| Formula | Symmetry | Functional | Average imaginary part of the interband relative permittivity (800–2500 nm) |
|---|---|---|---|
| NiMn3Hf4 | P2/m, #10 | ML-r²SCAN | 43.2 |
| AuNiMg4 | P4/mcc, #124 | ML-r²SCAN | 44.0 |
| Ti5Ta8Sn | I-4 | ML-r²SCAN | 56.3 |
| Rh3ScY12Ca4 | P-3, #147 | ML-r²SCAN | 35.0 |
| Rh4CuAl3 | Pmmm | ML-r²SCAN | 29.0 |
| BiCo3 | Pmna, #53 | ML-r²SCAN | 38.1 |
| Mn7ScGe2 | I4/mmm, #139 | ML-r²SCAN | 31.8 |
| AlTi2Sr | P4/nmm, #129 | ML-r²SCAN | 29.6 |
| Ga4AuMg3Ba2 | P-4m2, #115 | ML-r²SCAN | 33.1 |
| Mn7TiCa4Ba2S2 | P4mm, #99 | ML-r²SCAN | 22.9 |
| LaAu2Zn | Pnma | ML-r²SCAN | 43.0 |
| Zn4PdSr2Ge3 | P-4m2, #115 | ML-r²SCAN | 22.0 |
| Al3Cu2Y3 | Cmcm, #63 | ML-r²SCAN | 38.6 |
| Ca2P3 | Pnna, #52 | ML-r²SCAN | 6.7 |
| Ti5ZnSn3 | P63/mcm | ML-r²SCAN | 31.2 |
| Mn2Ga6Si3Pt10Rh | P4/mmm, #123 | ML-r²SCAN | 34.5 |
| Ir2TiSi2 | Immm, #71 | ML-r²SCAN | 26.0 |
| Ag2Pt7U | C2/m, #12 | ML-r²SCAN | 60.0 |
| Ga2Cu2ScBa | P-3m1, #164 | ML-r²SCAN | 23.4 |
| V3Cu4Zn | Immm | ML-r²SCAN | 39.7 |
| CuRh2Hf3 | P4/mmm, #123 | ML-r²SCAN | 38.4 |
| Ti3Fe15Rh2 | P2/c | ML-r²SCAN | 48.5 |
| ZrVCu2Ge4 | Cmcm | ML-r²SCAN | 39.5 |
| PtRh2Sb | P4/mmm, #123 | ML-r²SCAN | 26.7 |
| RuCa3 | C222, #21 | ML-r²SCAN | 31.5 |
| ZrZnGe2 | P4/nmm | ML-r²SCAN | 33.7 |
| Cu6In3Mg6Ca10Ge3 | Pmmn, #59 | ML-r²SCAN | 32.5 |
| BaCa7Al6Ge8 | C2/m | ML-r²SCAN | 11.3 |
| Zn2Au5Ba5 | C2/m, #12 | ML-r²SCAN | 31.8 |
| CaCo3Ga2 | P-3m1 | ML-r²SCAN | 30.7 |
| Zn2PtZr | F-43m, #216 | ML-r²SCAN | 19.8 |
| Al5Pd2Mg | Immm, #71 | ML-r²SCAN | 44.0 |